- amorphous Si58Al19Sr12Ti11 oxide: ML-r²SCAN+rVV10 (remark: a learned potential made the glass) formation energy -3.10 eV atom⁻¹
- glassy Se-Hf-Ge (34 at.% Hf and 17 at.% Ge, balance Se): ML-r²SCAN+rVV10 (remark: a learned potential made the glass) formation energy -1.05 eV atom⁻¹
- glassy aluminum tin zinc hafnium oxide (Sn/(Al+Sn+Zn+Hf) = 0.3, Zn/(Al+Sn+Zn+Hf) = 0.24, Hf/(Al+Sn+Zn+Hf) = 0.12): ML-r²SCAN+rVV10 (remark: a learned potential made the glass) formation energy -2.46 eV atom⁻¹
- amorphous Y90Ti10 oxynitride with 30% N: ML-r²SCAN+rVV10 (remark: a learned potential made the glass) formation energy -3.11 eV atom⁻¹
- amorphous Al62Bi38 oxide: ML-r²SCAN+rVV10 (remark: a learned potential made the glass) formation energy -2.50 eV atom⁻¹
- amorphous Sb56Sn44 oxide: ML-r²SCAN+rVV10 (remark: a learned potential made the glass) formation energy -1.58 eV atom⁻¹
- glassy silicon bismuth tantalum oxide (Bi/(Si+Bi+Ta) = 0.31, Ta/(Si+Bi+Ta) = 0.08): ML-r²SCAN+rVV10 (remark: a learned potential made the glass) formation energy -2.53 eV atom⁻¹
- glassy As-Te-Ge (22 at.% Te and 17 at.% Ge, balance As): ML-r²SCAN+rVV10 (remark: a learned potential made the glass) formation energy 0.10 eV atom⁻¹
- glassy Te-Ge-S (20 at.% Ge and 7 at.% S, balance Te): ML-r²SCAN+rVV10 (remark: a learned potential made the glass) formation energy 0.05 eV atom⁻¹
- glassy SiC$_{0.818}$ (ρ = 1.827 g/cm³): ML-r²SCAN+rVV10 (remark: a learned potential made the glass) formation energy 0.41 eV atom⁻¹
- glassy Se-Ga-Ti (36 at.% Ga and 15 at.% Ti, balance Se): ML-r²SCAN+rVV10 (remark: a learned potential made the glass) formation energy -0.67 eV atom⁻¹
- amorphous Si70B16Li14 oxide: ML-r²SCAN+rVV10 (remark: a learned potential made the glass) formation energy -2.86 eV atom⁻¹
- glassy Si-Se-Lu-Ge (25 at.% Se, 17 at.% Lu and 13 at.% Ge, balance Si): ML-r²SCAN+rVV10 (remark: a learned potential made the glass) formation energy -0.44 eV atom⁻¹
- glassy tantalum germanium titanium niobium oxide (Ge/(Ta+Ge+Ti+Nb) = 0.21, Ti/(Ta+Ge+Ti+Nb) = 0.19, Nb/(Ta+Ge+Ti+Nb) = 0.08): ML-r²SCAN+rVV10 (remark: a learned potential made the glass) formation energy -2.80 eV atom⁻¹
- glassy HfSiON (35.6 at.% Hf, 1.1 at.% Si, 43 at.% O and 20.3 at.% N): ML-r²SCAN+rVV10 (remark: a learned potential made the glass) formation energy -3.03 eV atom⁻¹
- glassy GeTaON (18.6 at.% Ge, 13.4 at.% Ta, 62.6 at.% O and 5.4 at.% N): ML-r²SCAN+rVV10 (remark: a learned potential made the glass) formation energy -2.19 eV atom⁻¹
- glassy aluminum titanium niobium oxide (Ti/(Al+Ti+Nb) = 0.38, Nb/(Al+Ti+Nb) = 0.23): ML-r²SCAN+rVV10 (remark: a learned potential made the glass) formation energy -3.14 eV atom⁻¹
- glassy titanium barium zirconium oxide (Ti$_{0.8}$Ba$_{0.15}$Zr$_{0.05}$O$_{1.85}$): ML-r²SCAN+rVV10 (remark: a learned potential made the glass) formation energy -3.38 eV atom⁻¹
- amorphous Hf80Sr20 oxynitride with 45% N: ML-r²SCAN+rVV10 (remark: a learned potential made the glass) formation energy -2.74 eV atom⁻¹
- glassy Se-Si-Sb (24 at.% Si and 15 at.% Sb, balance Se): ML-r²SCAN+rVV10 (remark: a learned potential made the glass) formation energy -0.32 eV atom⁻¹
- amorphous Sn61Al30Si9 oxide: ML-r²SCAN+rVV10 (remark: a learned potential made the glass) formation energy -2.22 eV atom⁻¹
- glassy As-S-Se-Ge (26 at.% S, 25 at.% Se and 20 at.% Ge, balance As): ML-r²SCAN+rVV10 (remark: a learned potential made the glass) formation energy -0.12 eV atom⁻¹
- melt-quenched amorphous Fe-Co-B-Zr (20 at.% Co, 16 at.% B and 5 at.% Zr, balance Fe): ML-r2SCAN meta-GGA (remark: a learned potential made the glass) formation energy 0.01 eV atom⁻¹
- amorphous In39Si34Ag14Al13 oxide: ML-r²SCAN+rVV10 (remark: a learned potential made the glass) formation energy -2.33 eV atom⁻¹
- glassy IGTO (Sn:In:Ga = 49:44:7): ML-r²SCAN+rVV10 (remark: a learned potential made the glass) formation energy -1.78 eV atom⁻¹
- amorphous Zn91Al9 oxide: ML-r²SCAN+rVV10 (remark: a learned potential made the glass) formation energy -1.71 eV atom⁻¹
- glassy Si$_{0.774}$N$_{0.226}$:H (38 at.% H, ρ = 1.821 g/cm³): ML-r²SCAN+rVV10 (remark: a learned potential made the glass) formation energy -0.13 eV atom⁻¹
- glassy barium tantalum zirconium oxide (Ta/(Ba+Ta+Zr) = 0.18, Zr/(Ba+Ta+Zr) = 0.13): ML-r²SCAN+rVV10 (remark: a learned potential made the glass) formation energy -3.22 eV atom⁻¹
- amorphous Zr71Al12Si11Hf6 oxide: ML-r²SCAN+rVV10 (remark: a learned potential made the glass) formation energy -3.54 eV atom⁻¹
- glassy silicon indium magnesium oxide (In/(Si+In+Mg) = 0.38, Mg/(Si+In+Mg) = 0.19): ML-r²SCAN+rVV10 (remark: a learned potential made the glass) formation energy -2.52 eV atom⁻¹
- amorphous Fe66Cr23B11: ML-r2SCAN meta-GGA (remark: a learned potential made the glass) formation energy 0.20 eV atom⁻¹
- glassy silicon scandium phosphorus oxide (Sc/(Si+Sc+P) = 0.25, P/(Si+Sc+P) = 0.13): ML-r²SCAN+rVV10 (remark: a learned potential made the glass) formation energy -3.06 eV atom⁻¹